# Surrogate-model predictions for possibly hypothetical materials

Calculations on Fe4TiZr2Sb4 (Pm, No. 6) with ML-r²SCAN yield a resistivity times mean free path along best axis of 43 ×10⁻¹⁶ Ω m².
With ML-r²SCAN, we obtain for CuRu2La4 (Cc, No. 9) a resistivity times mean free path along best axis of 37 ×10⁻¹⁶ Ω m².
Calculations on Pt2Li2Si3 (Cmcm, No. 63) with ML-r²SCAN yield a resistivity times mean free path along best axis of 17 ×10⁻¹⁶ Ω m².
With ML-r²SCAN, we obtain for Ru5NiZr4Y6 (Amm2, No. 38) a resistivity times mean free path along best axis of 20 ×10⁻¹⁶ Ω m².
With ML-r²SCAN, we obtain for TiLaSi4 (Amm2, No. 38) a resistivity times mean free path along best axis of 19 ×10⁻¹⁶ Ω m².
With ML-r²SCAN, we obtain for Bi2RuTi3 (Pmc2_1, No. 26) a resistivity times mean free path along best axis of 31 ×10⁻¹⁶ Ω m².
Calculations on Sc4PdSnO (Cmcm) with ML-r²SCAN yield a resistivity times mean free path along best axis of 41 ×10⁻¹⁶ Ω m².
Calculations on RuAg6Ni8Ga6Pr3 (P-3m1, No. 164) with ML-r²SCAN yield a resistivity times mean free path along best axis of 13 ×10⁻¹⁶ Ω m².
Calculations on Y2Ta2MnSbPd18 (P2, No. 3) with ML-r²SCAN yield a resistivity times mean free path along best axis of 30 ×10⁻¹⁶ Ω m².
Calculations on Au2Ni3Ca3 (P-62m, No. 189) with ML-r²SCAN yield a resistivity times mean free path along best axis of 16 ×10⁻¹⁶ Ω m².
With ML-r²SCAN, we obtain for Ni10YP6 (Cmce, No. 64) a resistivity times mean free path along best axis of 18 ×10⁻¹⁶ Ω m².
With ML-r²SCAN, we obtain for Sn5Cu2La5 (C2/m, No. 12) a resistivity times mean free path along best axis of 30 ×10⁻¹⁶ Ω m².
Calculations on Pd4MgY3 (P4/mmm, No. 123) with ML-r²SCAN yield a resistivity times mean free path along best axis of 11 ×10⁻¹⁶ Ω m².
With ML-r²SCAN, we obtain for Al2PtPd (P4/mmm, No. 123) a resistivity times mean free path along best axis of 8 ×10⁻¹⁶ Ω m².
With ML-r²SCAN, we obtain for Ba2Ca4Ga12CuNi14 (Immm) a resistivity times mean free path along best axis of 12 ×10⁻¹⁶ Ω m².
With ML-r²SCAN, we obtain for PtPdIr4Nb4Be2 (I-4, No. 82) a resistivity times mean free path along best axis of 13 ×10⁻¹⁶ Ω m².